| Crystal | Space group | System | Method | Remark | Result |
|---|---|---|---|---|---|
| Y₂Cu₂O₂TeSe(111) | P4mm, tetragonal | from the bulk band edges | ML-hybrid DFT (HSE06) | - | E_vac − E_VBM 4.56 eV |
| SrSnS3 | Pnma | Ga on Sn's site | ML-r2SCAN with HSE06 band edges | further charges may be stable | charge-state transition level (0/-) referenced to the VBM 0.39 eV |
| S₃O₂(100) | Fm-3m, cubic | - | ML-DFT (r2SCAN) | - | surface energy per unit area 0.03 J m-2 |
| ScNi/SiGe(110) contact | - | - | ML-r2SCAN with HSE06 band edges | this method failed a lab check | ΦBn 0.49 eV |
| amorphous Hf0.6La0.4O1.8 on 3C-SiC | - | - | ML-r2SCAN with hybrid band edges | a learned potential made the glass; this method failed a lab check | conduction-edge offset (Hf₀.₆La₀.₄O₁.₈ relative to 3C-SiC) 2.81 eV |
| Cs₂CdSiTe₂Se₂ | Pmc2₁, orthorhombic | - | ML-r2SCANh | - | static k value 8.0 |
| InₓGa₁₋ₓAs (x = 0.75)–InP heterointerface on GaSb(001) | - | - | ML-HSE06 + SOC | this method failed a lab check | barrier height for electrons going from In₀.₇₅Ga₀.₂₅As to InP 0.47 eV |
| CdScAsSe | R3m | Se migration by the interstitial mechanism, path: the easiest | ML-r2SCAN+rVV10 on a learned potential's paths | - | migration barrier 0.46 eV |
| La6MgAg | I4/mmm | (112) surface | ML-DFT (r2SCAN) | - | work function 3.02 eV |
| TaMnSi | P-62m | (21-30) surface | ML-DFT (r2SCAN) | - | surface energy per unit area 2.68 J m-2 |
| CuFeO(PO4) | Pnma | (010) surface, from the bulk band edges | ML-r2SCAN+U | - | E_vac − E_VBM 7.03 eV |
| AlInP₂(100) [zincblende (110)]/NaC₃(100) [I4/mcm] interface | - | - | ML-r2SCAN+rVV10 with HSE06 band edges | - | barrier height for holes going from AlInP₂ to NaC₃ 0.40 eV |
| non-crystalline Ti₈₃Hf₅H₁₂ (mass density 2.215 g cm⁻³) | - | - | ML-r2SCAN+rVV10 | a learned potential made the glass | modulus of elasticity 97 GPa |
| NaNbO₃ | R3c, rhombohedral | - | ML-r2SCAN, quasi-harmonic to first order | - | mean linear thermal expansion coefficient at 300 K from r2SCAN 13.6 ppm/°C |
| fcc V | - | single chromium impurity atom | ML-DFT (r2SCAN) | - | enthalpy of solution from the pure element 0.01 eV |
| CsAl3As2Se2 | P-4m2 | - | ML-DFT (r2SCAN) | - | static k value 9.0 |
| Sc₁₂Sn₂GeS₉(11-22) | P6₃/mcm, hexagonal | - | ML-DFT (r2SCAN) | - | surface energy per unit area 0.98 J m-2 |
| Ca₂SrO₃ | P-3m1, trigonal | Oᵢ | ML-r2SCAN with HSE06 band edges | further charges may be stable | charge-state transition level (+/0) referenced to the VBM 0.53 eV |
| non-crystalline (Ta₂O₅)₀.₄₆(SiO₂)₀.₃₆₅(HfO₂)₀.₁₇₅ | - | - | ML-r2SCAN+rVV10 | a learned potential made the glass | modulus of elasticity 85 GPa |
| IrSn₂/ZnO(10-10) contact | - | - | ML-DFT (r2SCAN) | - | interface energy 1.15 J m-2 |
| non-crystalline (SnO₂)₀.₇₅₈(Bi₂O₃)₀.₁₅₅(Ga₂O₃)₀.₀₈₇ | - | - | ML-r2SCAN+rVV10 | a learned potential made the glass | density 6.92 g cm⁻³ |
| Rh2HfSi | Fm-3m | - | ML-DFT (r2SCAN) | - | E_f -0.81 eV atom⁻¹ |
| C₁₂H₁₂Cl₂N₂Zn | P2₁/m, monoclinic | - | ML-r2SCAN+rVV10 | - | effective mass of a hole (m*h) 5.4 m₀ |
| solid solution of hydrogen in copper at a temperature of 800 K | - | - | ML-DFT (r2SCAN) | - | free energy change per solute atom on segregation from the bulk to grain boundaries -0.20 eV |